Sc₅Pb₃/AlP(001) Schottky contact by ML-r²SCAN with HSE06 band edges (remark: this method failed a lab check) → hole barrier 2.01 eV
ErH2 on GaAs(001) by ML-r²SCAN with HSE06 band edges (remark: this method failed a lab check; 4f levels left out) → hole barrier 0.93 eV
VSn₂/Ga₂AsSb(110) Schottky contact by ML-r²SCAN with HSE06 band edges (remark: this method failed a lab check) → hole barrier 0.14 eV
RuB2 on Ge(111) by ML-r²SCAN with HSE06 band edges (remark: this method failed a lab check) → hole barrier 0.00 eV
Ta2C on InP(001) by ML-r²SCAN with HSE06 band edges (remark: this method failed a lab check) → hole barrier 1.05 eV
PtSn₂/AlN(0001) Schottky contact by ML-r²SCAN with HSE06 band edges (remark: this method failed a lab check) → hole barrier 3.12 eV
Nb₃Os/ZnSe(001) Schottky contact by ML-r²SCAN with HSE06 band edges (remark: this method failed a lab check) → hole barrier 1.22 eV
TaIr₃/α-Ga₂O₃(0001) Schottky contact by ML-r²SCAN with HSE06 band edges (remark: this method failed a lab check) → hole barrier 3.84 eV
Zr3In on Si(110), with segregated Zr by ML-r²SCAN with HSE06 band edges (remark: this method failed a lab check) → hole barrier 0.81 eV
NiAs/4H-SiC(0001̄) Schottky contact by ML-r²SCAN with HSE06 band edges (remark: this method failed a lab check) → hole barrier 1.81 eV
ZrGa₂/InP(110) Schottky contact by ML-r²SCAN with HSE06 band edges (remark: this method failed a lab check) → hole barrier 1.09 eV
VIr/c-BN(001) Schottky contact by ML-r²SCAN with HSE06 band edges (remark: this method failed a lab check) → hole barrier 2.48 eV
Ti₃Rh₅/SiGe(001) Schottky contact by ML-r²SCAN with HSE06 band edges (remark: this method failed a lab check) → hole barrier 0.33 eV
VPt on AlP(001) by ML-r²SCAN with HSE06 band edges (remark: this method failed a lab check) → hole barrier 1.52 eV
MoB/Si(001) Schottky contact, with Mo segregated at the interface by ML-r²SCAN with HSE06 band edges (remark: this method failed a lab check) → hole barrier 0.52 eV
YIn/c-BN(110) Schottky contact by ML-r²SCAN with HSE06 band edges (remark: this method failed a lab check) → hole barrier 3.14 eV
Ta2Co on AlP(110) by ML-r²SCAN with HSE06 band edges (remark: this method failed a lab check) → hole barrier 1.65 eV
TaS₂/AlGaSb₂(110) Schottky contact by ML-r²SCAN with HSE06 band edges (remark: this method failed a lab check) → hole barrier 0.40 eV
Ni₃B/Si(111) Schottky contact by ML-r²SCAN with HSE06 band edges (remark: this method failed a lab check) → hole barrier 0.54 eV
Ir₂Si/diamond(110) Schottky contact by ML-r²SCAN with HSE06 band edges (remark: this method failed a lab check) → hole barrier 0.89 eV
TaC/β-Ga₂O₃(001) Schottky contact by ML-r²SCAN with HSE06 band edges (remark: this method failed a lab check) → hole barrier 4.22 eV
IrSn₂/In₂AsP(110) Schottky contact by ML-r²SCAN with HSE06 band edges (remark: this method failed a lab check) → hole barrier 0.71 eV
Sc3Si5 on ZnO(0001) by ML-r²SCAN with HSE06 band edges (remark: this method failed a lab check) → hole barrier 3.21 eV
V2C on diamond(111) by ML-r²SCAN with HSE06 band edges (remark: this method failed a lab check) → hole barrier 1.17 eV
YRh₂/GaN(0001) Schottky contact by ML-r²SCAN with HSE06 band edges (remark: this method failed a lab check) → hole barrier 2.06 eV
LaC₂/Si(110) Schottky contact, with Be segregated at the interface by ML-r²SCAN with HSE06 band edges (remark: this method failed a lab check) → hole barrier 0.59 eV
Nb₅Te₄/AlGaN₂(0001) Schottky contact by ML-r²SCAN with HSE06 band edges (remark: this method failed a lab check) → hole barrier 3.30 eV
Y₅Ge₃/4H-SiC(0001̄) Schottky contact by ML-r²SCAN with HSE06 band edges (remark: this method failed a lab check) → hole barrier 1.26 eV
PdCoO₂/O-terminated diamond(111) Schottky contact by ML-r²SCAN with HSE06 band edges (remark: this method failed a lab check) → hole barrier 1.57 eV
ScRh3 on InGaAs2(110) by ML-r²SCAN with HSE06 band edges (remark: this method failed a lab check) → hole barrier 0.64 eV
YIr₂/Si(110) Schottky contact by ML-r²SCAN with HSE06 band edges (remark: this method failed a lab check) → hole barrier 0.54 eV
EuSi2 on ZnTe(110) by ML-r²SCAN with HSE06 band edges (remark: this method failed a lab check) → hole barrier 1.03 eV